Properties predicted by machine learning for real and hypothetical materials (not calculations)

Calculations on melt-quenched amorphous silicon-antimony-sulfur (8 at.% Si, 20 at.% Sb and 72 at.% S) with ML-r2SCAN+D3 (remark: a learned potential made the glass) yield a formation energy of -0.21 eV atom⁻¹.

With an ML model of a dielectric-dependent hybrid + SOC, we obtain for a Ba₀.₅Sr₀.₅Sn₀.₅Ti₀.₅O₃/La₀.₅Bi₀.₅LuO₃ heterostructure on a (001) SrTiO₃ substrate (remark: this method failed a lab check) a band offset VBM(Ba₀.₅Sr₀.₅Sn₀.₅Ti₀.₅O₃) − VBM(La₀.₅Bi₀.₅LuO₃) of -1.50 eV.

With ML-DFT-r2SCAN, we obtain for a (101̄)-oriented FeCrO₄F surface [#12] (from the bulk band edges) an ionisation energy of 8.73 eV.

With ML-r2SCAN+rVV10 with HSE06 band edges, we obtain for CaAgP (101̄0) (P6̄2m) on top of RbLuO₂ (0001) (R3̄m) a band offset VBM(CaAgP) − VBM(RbLuO₂) of 1.02 eV.

With ML-r2SCAN+rVV10, we obtain for K₃YAc₂Te₆ [#12] a modulus of elasticity in shear of 16.9 GPa.

Calculations on a (121)-oriented BaAuInSn₂ surface [#44] with ML-DFT-r2SCAN yield an E_surf of 0.52 J m⁻².

With ML-DFT-r2SCAN, we obtain for Co₃MnTe₄ [#99] a modulus of elasticity in shear of 16.4 GPa.

With ML-DFT-r2SCAN, we obtain for Ti3Co6Sn3BC4 [Fm-3m] a modulus of elasticity in shear of 100 GPa.

Calculations on Y4Hf4N7 [P-3m1] with ML-DFT-r2SCAN yield an enthalpy of formation of -1.83 eV atom⁻¹.

With ML-DFT-r2SCAN, we obtain for a (001)-oriented SmRu₂Si₂ surface [#139] an E_vac − EF of 2.27 eV.

With ML-r2SCAN+rVV10 with HSE06 band edges, we obtain for Ga(010) on MgTiO3(10−14) (ilmenite structure) an n-type SBH of 1.05 eV.

With ML-r2SCAN+D3, we obtain for melt-quenched amorphous GeSiSeS (atomic ratio Ge:Si:Se:S = 8:17:27:48) (remark: a learned potential made the glass) a formation energy of -0.34 eV atom⁻¹.

Calculations on Al on Mg's site in Mg2HgS3 [Cc] (in the growth that favours it most) with ML-r2SCAN+rVV10 with HSE06 band edges (remark: further charges may be stable) yield a defect formation energy E^f for a mid-gap Fermi level of -0.34 eV.

With ML-DFT-r2SCAN, we obtain for melt-quenched amorphous Hf–Nb–Zr–O (13.4 at.% Hf, 12.5 at.% Nb, 5.3 at.% Zr and 68.8 at.% O) (remark: a learned potential made the glass) a total dielectric constant (electronic + ionic) of 20.9.

Calculations on melt-quenched amorphous SiTeSe (atomic ratio Si:Te:Se = 6:35:59) with ML-r2SCAN with HSE06's shift (remark: a learned potential made the glass; this method failed a lab check) yield a predicted Tauc gap of 0.88 eV.

Calculations on amorphous Y56Ga39W5 oxide with ML-DFT-r2SCAN (remark: a learned potential made the glass) yield a total dielectric constant (electronic + ionic) of 16.3.